Estimated by a model fitted to DFT

Formula  Functional  Remark  Work of separation [J/m²]
P6/mmm YB$_{2}$(11-20)/I-4 ZnIn$_{2}$Se$_{4}$(100)  ML-estimated r2SCAN+rVV10  this method failed a lab check: work of separation  1.4
R-3m LiPb(10-11)/I4/mmm In(101)  ML-estimated r2SCAN+rVV10  -  1
P6$_{3}$mc MoN(10-11)/Im-3m W(110)  ML-estimated r2SCAN+rVV10  -  5.2
P6$_{3}$/mmc Nb$_{2}$AlC(0001)/Pm-3m TiIr$_{3}$(110)  ML-estimated r2SCAN+rVV10  -  6.2
Cu(001) on Li3PO4(010) (lithiophosphate structure)  ML-estimated r2SCAN+rVV10  this method failed a lab check: a work of adhesion's change between two substrates  0.7
Im-3m Cr(100)/Fm-3m HoS(100)  ML-estimated r2SCAN+rVV10  -  1.6
Al$_{3}$Sc(111)/tugarinovite-structured WO$_{2}$(111) stack  ML-estimated r2SCAN+rVV10  this method has passed no lab check, and failed one on pairs that react  1.9
P6/mmm YCu5(11-21) on Fm-3m Ir(100)  ML-estimated r2SCAN+rVV10  -  4.6
P6/mmm ZrB$_{2}$(10-11)/P-4m2 HgCdTe$_{2}$(001) [zincblende (100)]  ML-estimated r2SCAN+rVV10  this method failed a lab check: work of separation  1.4
I4/mmm TiAl3(001) on Cmcm ScGe(111)  ML-estimated r2SCAN+rVV10  -  2.5
Pnma Ru2Si(010) on Pnma Sr3SiO(100)  ML-estimated r2SCAN+rVV10  this method failed a lab check: work of separation  1.6
Ce(001)/orthorhombic perovskite-structured CaTiO$_{3}$(100) stack  ML-estimated r2SCAN+rVV10  this method failed a lab check: a work of adhesion's change between two substrates  2
Fm-3m ThSe(100)/R-3m RbHoS$_{2}$(0001)  ML-estimated r2SCAN+rVV10  this method failed a lab check: work of separation  0.1
Pm-3m HoRh(110) on R-3m Ba3P2O8(0001)  ML-estimated r2SCAN+rVV10  this method failed a lab check: work of separation  0.9
Sn(100)/molybdenum disilicide-structured WSi$_{2}$(110) stack  ML-estimated r2SCAN+rVV10  this method has passed no lab check, and failed one on pairs that react  1.8
Pm-3m ScAl$_{3}$(100)/Pbcm CaNb$_{2}$O$_{4}$(100)  ML-estimated r2SCAN+rVV10  this method failed a lab check: work of separation  1.5
I-43d Y2C3(100) on C2/m CuAl(001)  ML-estimated r2SCAN+rVV10  -  2.7
Fm-3m CaS(100) on P4/nmm LaSF(101)  ML-estimated r2SCAN+rVV10  -  0.9
P42/mnm MoO2(001) on R-3c Al2O3(01-12)  ML-estimated r2SCAN+rVV10  this method failed a lab check: work of separation  2.8
Fm-3m LaTe(100)/F-43m InSb(110)  ML-estimated r2SCAN+rVV10  this method failed a lab check: work of separation  0.9
I4/mmm MoSi2(101) on R-3m KLaS2(10-11)  ML-estimated r2SCAN+rVV10  this method failed a lab check: work of separation  0.9
Fm-3m Ac(111)/P6/mmm YGa$_{2}$(0001)  ML-estimated r2SCAN+rVV10  -  2.8
Ta(110)/C40-structured NbSi$_{2}$(11−21) stack  ML-estimated r2SCAN+rVV10  this method has passed no lab check, and failed one on pairs that react  4.4
P-43m Cu$_{3}$TaSe$_{4}$(100)/Pbca PdS$_{2}$(001)  ML-estimated r2SCAN+rVV10  -  0.6